About these data: all values are estimated by a machine-learned model of the named method and are neither calculated nor measured. Some random noise has been added.

Turning to TaSn2 on Si(001) with a single Ag interstitial at the interface (remark: an idealized interface), the ML-estimated r2SCAN bulk-to-interface transfer energy (dopant energy at the best interface site minus that in the semiconductor) amounts to about -2.9 eV.
Evaluating the relaxed work of adhesion for the Cu(111)-on-SrO-ended cubic perovskite-type SrTiO3(001) interface carrying 11.9 atoms/nm² of H (remark: this method failed a lab check: a work of adhesion's change between two substrates) with ML-estimated r2SCAN+rVV10 gives 0.8 J/m².
In ML-estimated r2SCAN+rVV10, the relaxed work of separation (cost per unit area of detaching the film, with the impurity on the more favourable face) associated with an overlayer of Au(111) on YOF(0001) (rhombohedral oxyfluoride structure) with F at 4.0 atoms per nm² at the buried interface (remark: this method failed a lab check: a work of adhesion's change between two substrates) is 0.9 J/m².
ML-estimated r2SCAN puts the segregation energy (minimum dopant energy over interface sites minus its energy within the semiconductor) for the ScRu (relaxed from COD 1523180)/Si(111) interface with a single N interstitial (remark: an idealized interface) at about -3.11 eV.
Result for Si (Fd-3m) containing a single Ta interstitial attached to a vacant site bordered by one Sn in substitutional positions, ML-estimated HSE06 level, attachment energy (one extra neutral interstitial joining a neutral cluster, positive if bound): 2.1 eV.
Here the binding energy (neutral pair relative to its separate neutral parts, positive if bound) for the nearest-neighbour configuration of the Ru interstitial and the Hf_i defect in germanium is given by ML-estimated HSE06 as 2.04 eV.
As for a complex of substitutional Fe on the Ge site and Nb occupying one Si site at nearest-neighbour separation in SiGe (F-43m), the binding energy (cost of moving the two defects far apart, all species neutral) with ML-estimated HSE06 comes out at 2.6 eV.
Note on a complex of the Mn_i defect and a single Zn atom replacing In at nearest-neighbour separation in zinc-blende InP: pairing energy (isolated neutral defects minus neutral pair, positive if bound) with ML-estimated HSE06 is 1.65 eV.
For reference, the ML-estimated r2SCAN+rVV10 relaxed work of adhesion for Bi(0001) on Sc-ended aluminium diboride-type ScB2(0001) with 8.1e14 Zr atoms per square centimetre trapped beneath the film (remark: this method has passed no lab check, and failed one on pairs that react) is 2.04 J/m².
The dopant segregation energy (best interface site relative to the semiconductor interior, negative if the interface is preferred) for one Nb atom in an interstitial position at the Si(110) face beneath a layer of Sb (remark: an idealized interface), according to ML-estimated r2SCAN, is -0.4 eV.
We report the ML-estimated HSE06 defect binding energy (pair and separate parts all uncharged, positive means bound) for ZrO2 with the Mn interstitial sitting right next to the V_O defect as 1.32 eV.
The value we adopt for the ML-estimated HSE06 pairwise binding energy of Ge with Cl on the Ge sublattice sitting right next to an interstitial H atom (remark: all defects neutral) is about 1.94 eV.
ML-estimated r2SCAN+rVV10 | rutile-type RuO2(100) covered first with B at an areal density of 5.4 nm^-2 and then with Ni(001) (remark: this method has passed no lab check, and failed one on pairs that react) | film-substrate work of separation (including relaxation, with the impurity remaining on the surface where it is more stable) | about 2.7 J/m2
Within ML-estimated HSE06, the pairing energy (isolated neutral defects minus neutral pair, positive if bound) for a pair of adjacent defects in AlAs (F-43m) comprising an interstitial F atom and one Sb atom in place of a host As atom comes to about 1.0 eV.
The table lists the ML-estimated HSE06 defect-pair binding energy (all species neutral, positive for attraction) for a complex of an interstitial Li atom and an interstitial Ti atom at nearest-neighbour separation in 4H-SiC as 1.05 eV.
